{"formula": "Lu4OS5", "sg": "C2/m", "case": "vanadium at the Lu position", "xc": "ML-DD-RSH-CAM", "remark": "further charges may be stable", "(0/-) level relative to the valence band maximum [eV]": 1.61}
{"formula": "InGaAs2", "sg": "I-42d", "case": "Mg on Ga's site", "xc": "ML-HSE06", "remark": "further charges may be stable", "(0/-) level relative to the valence band maximum [eV]": 0.02}
{"formula": "amorphous Si44Ti38Al18 oxide", "xc": "an ML model of a learned potential", "specific mass [g/cm3]": 2.85}
{"formula": "Mg26.8Sr9.5Si9.1O54.5 glass", "xc": "ML-r2SCAN", "remark": "a learned potential made the glass", "predicted Eg including tail states [eV]": 3.78}
{"formula": "BaSrLi4Si2O8", "sg": "Ama2", "case": "Li-on-O antisite", "xc": "ML-r²SCAN with HSE06 band edges", "remark": "further charges may be stable", "(0/-) level relative to the valence band maximum [eV]": 5.37}
{"formula": "BaMg2", "sg": "Pa-3", "xc": "ML-HSE06", "predicted band gap [eV]": 0.00}
{"formula": "Sr2YNbO6", "sg": "P21/c", "xc": "ML-r2SCAN", "electronic dielectric constant": 4.23}
{"formula": "amorphous Y27Se73", "xc": "ML-r²SCAN+D3", "remark": "a learned potential made the glass", "formation energy per atom (ΔEf) [eV atom⁻¹]": -1.00}
{"formula": "CuHg2AlSe4", "sg": "I-4", "case": "Si on Al's site, in the growth that favours it most", "xc": "ML-r²SCAN+rVV10 with HSE06 band edges", "remark": "further charges may be stable", "ΔHf (EF = E_VBM + Eg/2) [eV]": -0.04}
{"formula": "Pnma TiSi(001) on P4/nmm AgLaOS(001)", "xc": "ML-r²SCAN+rVV10 with HSE06 band edges", "remark": "this method failed a lab check", "electron barrier height [eV]": 0.98}
{"formula": "SrFeTeO6", "sg": "P312", "xc": "ML-r²SCAN+U and HSE06", "ε(0)": 11.9}
{"formula": "ZrScNi", "sg": "Pnma", "case": "(102) surface plane", "xc": "ML-r2SCAN", "γ_surf [J/m^2]": 1.72}
{"formula": "Tb3Mo5Nb2", "sg": "P4/mmm", "case": "(112) surface plane", "xc": "ML-r2SCAN", "electron work function [eV]": 3.37}
{"formula": "TbNiSb", "sg": "Im-3", "case": "Ni vacancy", "xc": "ML-r²SCAN with HSE06 band edges", "remark": "further charges may be stable; 4f levels left out", "(0/-) level relative to the valence band maximum [eV]": 0.10}
{"formula": "Sr3Ag2", "sg": "P4/mbm", "case": "(310) surface", "xc": "ML-RPBE", "adsorption energy of atomic sulfur at the GGA-RPBE level [eV]": -2.91}
{"formula": "RuO2 on GaSb(001)", "xc": "ML-r²SCAN with HSE06 band edges", "remark": "this method failed a lab check", "electron barrier height [eV]": 0.52}
{"formula": "amorphous Al0.9Si0.1O1.55 on Si", "xc": "ML-r²SCAN with hybrid band edges", "remark": "a learned potential made the glass; this method failed a lab check", "ΔEc (Al0.9Si0.1O1.55 relative to Si) [eV]": 1.62}
{"formula": "CrSe2Cl2 bilayer", "xc": "ML-r²SCAN+rVV10", "remark": "this method failed a lab check", "work of separation [J/m^2]": 0.232}
{"formula": "Rb4LaBi(IO3)10", "sg": "C2", "xc": "ML-r2SCAN", "electronic dielectric constant": 3.55}
{"formula": "Ti3Zn", "sg": "Pm-3n", "case": "(111) surface plane", "xc": "ML-r2SCAN", "electron work function [eV]": 3.59}
{"formula": "KZrPS5", "sg": "C2/m", "xc": "ML-r2SCAN", "hole eff. mass [m_0]": 2.62}
{"formula": "Mg2GaSbP4", "sg": "Pmn21", "case": "Mg on Ga's site", "xc": "ML-r²SCAN with HSE06 band edges", "remark": "further charges may be stable", "(0/-) level relative to the valence band maximum [eV]": 0.16}
{"formula": "monolayer tungsten disulfide supported on molybdenum(110)", "xc": "ML-r²SCAN+rVV10 with HSE06 band edges", "remark": "this method failed a lab check", "electron barrier height [eV]": 0.75}
{"formula": "Ba4MgIn3", "sg": "P4/mmm", "xc": "ML-r2SCAN", "predicted band gap [eV]": 0.00}
{"formula": "In0.5625Al0.4375As0.6875Sb0.3125/In0.6875Ga0.3125As0.625Sb0.375 on In0.125Al0.875Sb(001)", "xc": "ML-HSE06+SOC", "remark": "this method failed a lab check", "Ec(In0.6875Ga0.3125As0.625Sb0.375) - Ec(In0.5625Al0.4375As0.6875Sb0.3125) [eV]": -0.44}
{"formula": "TaPt2", "sg": "Immm", "case": "(110) surface plane", "xc": "ML-RPBE", "adsorption energy of atomic hydrogen at the GGA-RPBE level [eV]": -0.22}
{"formula": "amorphous Al53Zr31Sc16 oxynitride with 23% N", "xc": "ML-r2SCAN", "remark": "a learned potential made the glass", "static relative permittivity εr": 16.3}
{"formula": "BaMgSn", "sg": "P4/nmm", "xc": "ML-r2SCAN", "intraband plasma frequency [eV]": 0.84}
{"formula": "PdIn7As8S32", "sg": "C2", "case": "Sm at the Pd position", "xc": "ML-HSE06", "remark": "further charges may be stable; 4f levels left out", "(0/-) level relative to the valence band maximum [eV]": 1.20}
{"formula": "AlAsO4", "sg": "R3c", "xc": "ML-r2SCAN", "ε(0)": 4.30}
{"formula": "Ta2Co/c-BN(110) stack", "xc": "ML-r2SCAN", "interfacial energy [J/m^2]": 3.69}
{"formula": "W16.4Y6.2Ti4.1Al2.6O70.7 glass", "xc": "ML-r²SCAN with HSE06's shift", "remark": "a learned potential made the glass; this method failed a lab check", "predicted Tauc gap energy ET [eV]": 4.23}